# Approximate values from a learned model for possibly hypothetical materials

With ML-r²SCAN+D3, we obtain for a-As18S53Ge29 (remark: a learned potential made the glass) a formation energy of -0.17 eV/atom.
With ML-r²SCAN+rVV10 with HSE06 band edges, we obtain for I4/mmm MoSi2(101) on F-43m CdS(110), fit 2 (remark: this method failed a lab check) an electron barrier of -0.10 eV.